Rough figures, taken from calculations and perturbed at random.

Question: For a film of Ru3Ir on a-SiO2 (remark: a learned potential made the glass), what is the work of adhesion Wad for rigid separation in approximate r2SCAN? Answer: about 0.96 J/m^2.
This section concerns InAs0.1875P0.8125/In0.8125Ga0.1875P on InP(110), whose VBO (InAs0.1875P0.8125 relative to In0.8125Ga0.1875P) in approximate HSE06 + SOC is about 0.29 eV.
We report the approximate r2SCAN+rVV10 with HSE06 band edges CBO (BiFeO3 relative to LaCrO3) for the rhombohedral BiFeO3 (11-20)/orthorhombic perovskite LaCrO3 (100) interface as -1.4 eV.
The table lists the approximate HSE06 E_mig within the (0 0 1) plane for fluorine interstitial migration in ordered zincblende In0.5Ga0.5As (P-4m2, no. 115, charge state -1) (remark: The lowest form's or the saddle's largest moves, in the smaller cell and then in HSE06, add up to over 0.8 Å, so HSE06's value is less sure) as about 0.34 eV.
The approximate HSE06 number for the (1+/0) thermodynamic transition level below the conduction band edge of a substitutional tantalum impurity at the tin site paired with a substitutional zinc impurity at the tin site in rutile O2Sn (P42/mnm, no. 136) is about 2.8 eV.
Approximate HSE06 segregation energy from bulk GaAs for interfacial As-site O in the AlAs/GaAs(001) heterostructure (incorporated dose: 1.56x10^14 at/cm2) (remark: a nearly equal site gives another shift): about -1.0 eV.
The entry for a substitutional oxygen impurity at the nitrogen site paired with hydrogen at an interstitial site in h-BN (P63/mmc, no. 194) records the approximate HSE06 complex binding energy (> 0 is attractive) for neutral defects as 4.69 eV.
Within the approximate r2SCAN approximation, the (1+/0) thermodynamic transition level above the valence band edge for a gold substitutional paired with a sulfur substitutional in Si takes the value 0.58 eV.
We report the approximate r2SCAN with hybrid band edges CBO (Ga0.6Lu0.4O1.5 relative to 4H-SiC) for the interface between a-Ga0.6Lu0.4O1.5 and 4H-SiC (remark: a learned potential made the glass; this method failed a lab check: barrier for electrons) as about -0.15 eV.
Evaluating the segregation energy from bulk Si for the Si-on-Si0.75Ge0.25(001) heterojunction with Sb incorporated on an interfacial Ge or Si lattice site (incorporated dose: 1.66x10^14 at/cm2) (remark: the alloy is an ordered stand-in) with approximate r2SCAN gives about -0.1 eV.
Evaluating the metastable (0/1-) thermodynamic transition level below the conduction band edge for a substitutional phosphorus impurity at the nitrogen site paired with fluorine at an interstitial site in GaN with approximate HSE06 gives 2.25 eV.
